Pd₄OF₆ (P4₂/nmc, tetragonal) was studied in ML-r2SCAN+U shifted to the HSE06 gap, where its birefringence at 589 nm equals 0.078. Within ML-r2SCAN shifted to the HSE06 gap, Sr₁₀Te₅P₂₄ (Cmce, orthorhombic) is found to have a birefringence at 589 nm of 0.32. Within ML-r2SCAN+U+rVV10 shifted to the HSE06 gap, AgCo2GaF8 (C2/m) is found to have a birefringence at 589 nm of 0.032. Within ML-r2SCAN shifted to the HSE06 gap, AgCoF₄ (C2/c, monoclinic) is found to have a birefringence at 589 nm of 0.47. Within ML-r2SCAN+rVV10 shifted to the HSE06 gap, ordered Hg₀.₅Zn₀.₅Te (Pmn2₁, orthorhombic) is found to have a birefringence at 589 nm of 0.157. Cs₂Bi₂(SeO₃)₃F₂ (Cm, monoclinic) was studied in ML-r2SCAN shifted to the HSE06 gap, where its birefringence at 589 nm equals 0.084. Within ML-r2SCAN+rVV10 shifted to the HSE06 gap, Bi₂₄AuSb₇S₄₈ (P1, triclinic) is found to have a birefringence at 589 nm of 0.35. Li₃Ag₃As₂Se₈ (P1, triclinic) was studied in ML-r2SCAN shifted to the HSE06 gap, where its birefringence at 589 nm equals 0.29.